# ML estimates for materials that may not exist

Formula	Space group	Functional	Bulk elastic modulus [GPa]
ScMnO	P-62m	ML-r²SCAN	125
Y₃Ag₃ZrSe₈	R-3m	ML-r²SCAN+rVV10	56